Surrogate-model predictions for possibly hypothetical materials:

ML-DFT-r2SCAN run on Ac₄Be₃O₉ in P2₁2₁2₁, neutral oxygen vacancy defect, in the oxygen-rich limit finished: ΔM_tot = 0.00 μ_B
ML-DFT-r2SCAN run on W8Au in P42/mnm, neutral W vacancy, W-rich finished: ΔM_tot = -0.01 μ_B
ML-DFT-r2SCAN run on Mo₂SbTi₈ in C2/m, neutral titanium vacancy defect, in the titanium-rich limit finished: ΔM_tot = 1.25 μ_B
ML-DFT-r2SCAN run on Al₂CuGeN₄ in I-42m, neutral germanium vacancy defect, in the germanium-rich limit finished: ΔM_tot = 0.13 μ_B
ML-DFT-r2SCAN run on H₄Pu₂Se in R-3m, neutral selenium vacancy defect, in the selenium-rich limit finished: ΔM_tot = 0.19 μ_B
ML-DFT-r2SCAN run on Nb₃OSb in I4/mcm, neutral niobium vacancy defect, in the niobium-rich limit finished: ΔM_tot = 0.00 μ_B
ML-DFT-r2SCAN run on Ni₉RhZn₂ in P4/mmm, neutral rhodium vacancy defect, in the rhodium-rich limit finished: ΔM_tot = -0.80 μ_B
ML-r²SCAN+rVV10 run on BiCaCuSe₃ in P2₁/m, neutral calcium vacancy defect, in the calcium-rich limit finished: ΔM_tot = 0.00 μ_B
ML-DFT-r2SCAN run on Ni3Bi in I-4, neutral Bi vacancy, Bi-rich finished: ΔM_tot = 0.06 μ_B
ML-DFT-r2SCAN run on AlHfSc in P6₃/mmc, neutral scandium vacancy defect, in the scandium-rich limit finished: ΔM_tot = -0.01 μ_B
ML-DFT-r2SCAN run on IrMgRhSi₂ in I-4m2, neutral silicon vacancy defect, in the silicon-rich limit finished: ΔM_tot = 0.00 μ_B
ML-DFT-r2SCAN run on Al₃Pd₂Zn in P4/mmm, neutral aluminum vacancy defect, in the aluminum-rich limit finished: ΔM_tot = 0.00 μ_B